Output of a DFT surrogate for real and hypothetical materials:

[ML-HSE] Y2WN4 (C2/m): estimated energy band gap = 2.80 eV
[ML-RPBE] CaMn2P2 (I4/mmm), (001) face: E_ads(N) from RPBE = 0.22 eV
[ML-r2SCAN+rVV10] Bi2Se3 monolayer on a Co(10-10) electrode: unrelaxed interfacial cleavage energy = 3.24 J/m^2
[ML-r2SCAN+rVV10] Rb3ScP2 (P2_12_12): effective mass of holes = 2.48 m0
[ML-HSE] Ag(BiF6)2 (P-1): clamped-ion dielectric permittivity ε(∞) = 2.57
[ML-r²SCAN] crystalline Ir3Al/HfO2, with 7 O/nm² at the interface (remark: a learned potential made the glass): work of separation with slabs frozen at the interface geometry = 3.11 J/m^2
[ML-HSE] CdSnF6 (R-3), Li-for-Cd substitution (Li_Cd) (remark: further charges may be stable): (0/-) acceptor level above the valence band = 1.09 eV
[ML-r2SCAN+rVV10] amorphous S29In25Se46 (remark: a learned potential made the glass): material density = 4.54 g/cm^3
[ML-r2SCAN+rVV10] a-B-Ca-Si-O-N (cation ratio B:Ca:Si = 73:18:9, N/(N+O) = 0.32) (remark: a learned potential made the glass): formation energy = -2.16 eV per atom
[ML-r²SCAN] LaY5In6 (Immm): B0 = 59 GPa
[ML-r2SCAN with HSE06 band edges] CsPdSe (P2_1/c), vacant Se site (Va_Se) (remark: further charges may be stable): (0/-) acceptor level above the valence band = 0.96 eV
[ML-r2SCAN+rVV10] SrLaCu2Sb2 (P-3m1): B0 = 65 GPa
[ML-r²SCAN] CaY3Cu4 (R-3m): shear modulus μ = 31.3 GPa
[ML-r²SCAN] Mg2NbPd (P6_3/mmc), (0001) face: surface energy = 1.07 J/m^2
[ML-r²SCAN] RaPo (Fm-3m), temperature: 300: direction-averaged phonon thermal conductivity of the isotopically pure crystal at 300 K from the Boltzmann transport equation with r2SCAN = 4.7 W/m·K
[ML-r²SCAN] CaAg3FeTa3Al12 (R-3), (13-41) face: surface energy = 1.55 J/m^2
[ML-r²SCAN] Mg3Ti3Zn3Bi7O24 (P-1): shear modulus μ = 55 GPa
[ML-HSE06 on a learned potential's paths] Pb3O4 (P2_1/c), Va_O migration, ion charge: -2, path: the easiest: activation energy for migration = 0.66 eV
[ML-r2SCAN with HSE06 band edges] Ir2P contact on 6H-SiC(000-1) (remark: this method failed a lab check): n-type SBH = 0.91 eV
[ML-HSE] La2OSe2 (P2_1/c): estimated energy band gap = 3.01 eV
[ML-r²SCAN] Ti2Mn3Ga (P63/mmc), (10-12) surface: surface energy = 2.03 J/m^2
[ML-HSE06 with spin–orbit coupling] In0.25Al0.375Ga0.375As/GaSb0.5625As0.4375 heterostructure (substrate: GaSb(110)) (remark: this method failed a lab check): valence band lineup (In0.25Al0.375Ga0.375As measured from GaAs0.4375Sb0.5625) = -0.43 eV
[ML-r²SCAN] Lu2Fe3O7 (Pnnm), neutral O vacancy, O-rich: defect formation energy = 3.97 eV
[ML-r2SCAN+rVV10] FeSi3P5 (P1), at 300 K: kL (no isotope scattering) = 38 W/m·K
[ML-r²SCAN] Zr2Ni2P3 (I-43m): B0 = 158 GPa
[ML-r²SCAN] IrTa(PO4)3 (P1): clamped-ion dielectric permittivity ε(∞) = 3.94
[ML-HSE] LaInUO6 (P-31c), (10-12) face, from the bulk band edges: ionization potential (IP) = 7.52 eV
[ML-r2SCAN+rVV10 with HSE06 band edges] P-3m1 PtSe2(0001) on Cm AlGa3N4(010) [wurtzite (11-20)] (remark: this method failed a lab check): n-type SBH = 2.22 eV
[ML-r2SCAN+rVV10 with HSE06 band edges] R-3m Ca2AsI(10-14) on C2/m Ga2O3(100): valence band lineup (Ca2AsI measured from Ga2O3) = 3.54 eV
[ML-r2SCAN+rVV10] TiSiTe in bilayer form (remark: this method failed a lab check): energy per unit area required to separate the layers = 0.459 J/m^2
[ML-r²SCAN] crystalline Nb3YN4/Al2O3 (remark: a learned potential made the glass; this method failed a lab check): gate electrode EWF = 3.67 eV
[ML-r²SCAN] Sr5Bi2Se2S6 (P-3m1), (11-20) surface: ionization potential (IP) = 4.54 eV